# A fitted model's guesses

Crystal	Symmetry	System	Theory	Remark	Result
monoclinic strontium metatantalate (SrTa2O6)	P21/c, monoclinic	interstitial O, at the chemical potential limit most favorable to the defect	ML-r2SCAN with HSE06 band edges	further charges may be stable	formation energy for EF in the middle of the band gap 2.31 eV
wurtzite-stannite Cu2MgSiSe4	-	Au at the Se position, at the chemical potential limit most favorable to the defect	ML-r2SCAN with HSE06 band edges	further charges may be stable	formation energy for EF in the middle of the band gap 1.98 eV
orthorhombic vanadium pentoxide (V2O5)	Pnma, orthorhombic	Mo at the vanadium position	an ML model of the study of a defect (r2SCAN+rVV10, against HSE06's band edges)	further charges may be stable	defect formation energy at mid-gap under the most favorable growth conditions -0.82 eV
tetragonal Na5Nd4Ti4O16F	I-4, tetragonal	vacancy on the Nd sublattice, at the chemical potential limit most favorable to the defect	ML-r2SCAN with HSE06 band edges	further charges may be stable	formation energy for EF in the middle of the band gap 2.19 eV
monoclinic Mg3Te2Se	Cc, monoclinic	P at the Se position, at the chemical potential limit most favorable to the defect	ML-r2SCAN+rVV10 with HSE06 band edges	further charges may be stable	formation energy for EF in the middle of the band gap 0.60 eV
orthorhombic ordered ZnTe0.8S0.2	Imm2, orthorhombic	Li at the Zn position, at the chemical potential limit most favorable to the defect	ML-r2SCAN+rVV10 with HSE06 band edges	further charges may be stable	formation energy for EF in the middle of the band gap -0.28 eV
Ho2CF2	P-3m1	interstitial H	an ML model of the study of a defect (r2SCAN+rVV10, against HSE06's band edges)	further charges may be stable	defect formation energy at mid-gap under the most favorable growth conditions 0.41 eV
Na2CdO2	Pbcn	interstitial O, in the growth that favours it most	ML-r2SCAN with HSE06 band edges	further charges may be stable	formation energy for EF in the middle of the band gap 1.65 eV
rhombohedral silver indium oxide (AgInO2)	R-3m, rhombohedral	F at the O position, at the chemical potential limit most favorable to the defect	ML-r2SCAN with HSE06 band edges	further charges may be stable	formation energy for EF in the middle of the band gap 0.50 eV
rhombohedral CsRhGeSeS3	R-3, rhombohedral	vacancy on the Ge sublattice, at the chemical potential limit most favorable to the defect	ML-r2SCAN+rVV10 with HSE06 band edges	further charges may be stable	formation energy for EF in the middle of the band gap 1.87 eV
orthorhombic barium carbide (BaC2)	Cmce, orthorhombic	C-on-Ba antisite, at the chemical potential limit most favorable to the defect	ML-r2SCAN with HSE06 band edges	further charges may be stable	formation energy for EF in the middle of the band gap 3.11 eV
triclinic CaAg2GeSeS3	P1, triclinic	La at the Ca position, at the chemical potential limit most favorable to the defect	ML-r2SCAN+rVV10 with HSE06 band edges	further charges may be stable	formation energy for EF in the middle of the band gap 0.84 eV